Estimates, from a fitted model

For each compound: ML-estimated bandgap [eV]; ML-estimated formation enthalpy [eV/atom]; ML-estimated volume per atom [Å^3]; ML-estimated incompressibility [GPa]
EuInGaSe3: 1.71 -1.2 27.7 33.2
BaGe0.8Si0.2S3: 2.98 -1.4 26.6 32.9
LaNS: 1.61 -1.7 19.40 86
Li3InP2: 1.84 -0.71 17.66 45.8
Cs3Sn2AsS11: 2.38 -0.72 29.8 15.8
Cd12Ge17(Bi4O29)2: 3.30 -1.6 13.68 92
Cs2CuCl3Br: 1.94 -1.6 32.7 15.6
Ga4HgAs4Se [R3m]: 0.96 -0.39 23.6 69
Mn3Te6H18N4S3O9: 2.56 -0.68 12.94 26.5
tetragonal BaSiAs2 [I-42d, tetragonal]: 1.38 -0.77 27.0 48.5
Cs3Bi0.81Sb1.19Br9: 2.39 -1.3 38.4 13.9
Al0.04Ga0.96As: 1.47 -0.42 22.7 74
Fe1.63Bi3.37S7: 0.63 -0.41 23.2 40.0
InGaHgSe4: 1.72 -0.58 26.7 36.5
BaNa6IrW3O15: 2.05 -2.2 13.65 60
CoMnSeO: 1.71 -1.0 15.66 75
Na0.02Tl1.98Te: 0.35 -0.26 32.5 23.6
Al2Bi3Se7I: 1.23 -0.60 28.3 31.0
Cd2WSeO7: 4.10 -1.6 14.06 61
Ge0.85Sn0.15O2: 4.34 -1.9 10.19 198
SnBiS3: 1.00 -0.45 24.2 39.0
Ru0.95Nd0.05S2: 1.36 -0.73 15.00 179
GdScAl2HgO7: 4.19 -3.1 11.40 169
FeBi0.75B0.25Se3O9: 2.59 -1.2 14.41 43.7